Surrogate-model predictions for materials that may not exist (not simulated directly):

Calculations on CuSb$_4$AlS$_8$ (space group P-42m) with ML-r2SCAN+rVV10 yield a density-of-states mass of conduction electrons of 1.0 m_0. With ML-r2SCAN+rVV10, we obtain for Sr$_6$La$_2$Cu$_3$Pt$_6$Rh$_6$ (space group Cmcm) a cohesive energy (E$_{coh}$) of 5.1 eV/atom. Calculations on Ba$_2$GeTe$_2$S$_2$ (space group P-1) with ML-r2SCAN+rVV10 shifted to the HSE06 gap yield a direct absorption onset at α = 10 μm⁻¹ of 2.7 eV. With ML-r²SCAN, we obtain for Ba$_2$Sr$_3$Nd$_{10}$S$_8$O$_{12}$ (space group Fmmm) a zero-point energy correction of 42 meV/atom.